Cl4Fr3K in Cmmm, No. 65; ML-r²SCAN + spin-orbit coupling; energy separation of the spin-split valence bands 0.0 meV
C9H6O3W in P21/m, No. 11; ML-r²SCAN + spin-orbit coupling; energy separation of the spin-split valence bands 0.0 meV
H3PO4 in P21/c; ML-r²SCAN + spin-orbit coupling; energy separation of the spin-split valence bands 0.0 meV
Li6SrCl8 in Fm-3m; ML-r²SCAN + spin-orbit coupling; energy separation of the spin-split valence bands 0.0 meV
FeCoO2 in R-3m; ML-r²SCAN + spin-orbit coupling; energy separation of the spin-split valence bands 0.0 meV
Cl2H6N2Pb in C2/m, No. 12; ML-r²SCAN + spin-orbit coupling; energy separation of the spin-split valence bands 0.0 meV
Ca9Ge5 in R32, No. 155; ML-r²SCAN + spin-orbit coupling; energy separation of the spin-split valence bands 0.1 meV
C16H12F3PO2 in P1, No. 1; ML-r²SCAN + spin-orbit coupling; energy separation of the spin-split valence bands 0.0 meV
ClF6Fr in C2/m, No. 12; ML-r²SCAN + spin-orbit coupling; energy separation of the spin-split valence bands 0.0 meV
AlC3H7S2 in P-1, No. 2; ML-r²SCAN + spin-orbit coupling; energy separation of the spin-split valence bands 0.0 meV
CrGe2HgS4 in Imm2, No. 44; ML-r²SCAN + spin-orbit coupling; energy separation of the spin-split valence bands 2.7 meV
Cs3F9Mg2Sr in P-3m1, No. 164; ML-r²SCAN + spin-orbit coupling; energy separation of the spin-split valence bands 0.0 meV
ClCuIO2Sr2 in I4mm, No. 107; ML-r²SCAN + spin-orbit coupling; energy separation of the spin-split valence bands 0.5 meV
Se8Sr3Ta2 in R-3m, No. 166; ML-r²SCAN + spin-orbit coupling; energy separation of the spin-split valence bands 0.0 meV
Ac2INO in I-4m2, No. 119; ML-r²SCAN + spin-orbit coupling; energy separation of the spin-split valence bands 27.0 meV
Br4Cl4OPa2 in R-3c, No. 167; ML-r²SCAN + spin-orbit coupling; energy separation of the spin-split valence bands 0.0 meV